Estimates for ideal, clean interfaces

ZrSiO4 (101) (zircon type)–Cu3Au (111) interface by ML-predicted r²SCAN+rVV10 (remark: this method failed a lab check: a work of adhesion's change between two substrates) => work of separation 1.05 J/m²
Fm-3m AcH2(111) on P63/mmc Tl(10-10) by ML-predicted r²SCAN+rVV10 => work of separation 0.92 J/m²
CdTe (110) covered by LaH2 (110) by ML-predicted r²SCAN+rVV10 (remark: this method failed a lab check: work of separation) => work of separation 0.98 J/m²
LaNbO4 (010) covered by InP (110) by ML-predicted r²SCAN+rVV10 => work of separation 0.42 J/m²
Bi2Te3 (0001) covered by InF3 (01-12) by ML-predicted r²SCAN+rVV10 => work of separation 0.24 J/m²
Re (0001) covered by HfH2 (112) by ML-predicted r²SCAN+rVV10 => work of separation 3.5 J/m²
trigonal La2O3 (01-11) covered by PtSn (10-11) by ML-predicted r²SCAN+rVV10 (remark: this method failed a lab check: work of separation) => work of separation 1.11 J/m²
Imm2 Cu2GeTe3(010) on Cmc21 K2Se3(100) by ML-predicted r²SCAN+rVV10 (remark: this method failed a lab check: work of separation) => work of separation 0.57 J/m²
AlF3 (0001) covered by Mo5Si3 (101) by ML-predicted r²SCAN+rVV10 (remark: this method failed a lab check: work of separation) => work of separation 0.68 J/m²
RuAl(110) on HfGeO4(001) (scheelite structure) by ML-predicted r²SCAN+rVV10 (remark: this method failed a lab check: a work of adhesion's change between two substrates) => work of separation 1.55 J/m²
PrOCl (001) covered by IrP3 (100) by ML-predicted r²SCAN+rVV10 => work of separation 0.34 J/m²
Im-3m Nb(110) on P63/mmc TiSe(10-10) by ML-predicted r²SCAN+rVV10 => work of separation 2.63 J/m²
YPd3 (110) covered by Ti3B4 (001) by ML-predicted r²SCAN+rVV10 => work of separation 3.68 J/m²
Fm-3m KBr(100) on P-3m1 SrMg2Sb2(10-11) by ML-predicted r²SCAN+rVV10 => work of separation 0.41 J/m²
MgO (100) covered by Y3Ge5 (001) by ML-predicted r²SCAN+rVV10 (remark: this method failed a lab check: work of separation) => work of separation 0.72 J/m²
Hf3Si2 (110) covered by TaTe2 (20-1) by ML-predicted r²SCAN+rVV10 => work of separation 2.47 J/m²
Zr3O (0001) covered by YH2 (111) by ML-predicted r²SCAN+rVV10 => work of separation 2.11 J/m²
Cr (100) covered by Mo (110) by ML-predicted r²SCAN+rVV10 => work of separation 3.79 J/m²
Cs2HgO2 (101) covered by Sb (0001) by ML-predicted r²SCAN+rVV10 (remark: this method failed a lab check: work of separation) => work of separation 0.22 J/m²
P-6m2 TaN(10-11) on Pbcm TlF(001) by ML-predicted r²SCAN+rVV10 (remark: this method failed a lab check: work of separation) => work of separation 2.01 J/m²
CsCl (110) covered by TiAl (110) by ML-predicted r²SCAN+rVV10 (remark: this method failed a lab check: work of separation) => work of separation 0.44 J/m²
Ir (111) covered by Ni3N (11-21) by ML-predicted r²SCAN+rVV10 => work of separation 4.56 J/m²
YScO3 (100) covered by SrTa2O6 (100) by ML-predicted r²SCAN+rVV10 => work of separation 2.86 J/m²
BaGeO3 (001) covered by ZrRh3 (110) by ML-predicted r²SCAN+rVV10 (remark: this method failed a lab check: work of separation) => work of separation 1.56 J/m²
Co2FeSi (110) covered by ScPt3 (111) by ML-predicted r²SCAN+rVV10 => work of separation 3.88 J/m²
P42/mnm GeO2(110) on R-3m B6As(10-11) by ML-predicted r²SCAN+rVV10 => work of separation 1.77 J/m²
Imm2 Cu2SnTe3(010) on P6/mmm ZrB2(10-11) by ML-predicted r²SCAN+rVV10 => work of separation 1.76 J/m²
Tc (10-10) covered by Hf2S (0001) by ML-predicted r²SCAN+rVV10 => work of separation 4.87 J/m²
SrTl (100) covered by PdGa (110) by ML-predicted r²SCAN+rVV10 => work of separation 2.23 J/m²
P6/mmm AlB2(10-12) on Pmmm KAuO2(010) by ML-predicted r²SCAN+rVV10 (remark: this method failed a lab check: work of separation) => work of separation 1.05 J/m²
Zr (10-11) covered by Rh2P (111) by ML-predicted r²SCAN+rVV10 => work of separation 3.85 J/m²
Bi2Se3 (0001) covered by cubic CdS (111)A by ML-predicted r²SCAN+rVV10 => work of separation 0.35 J/m²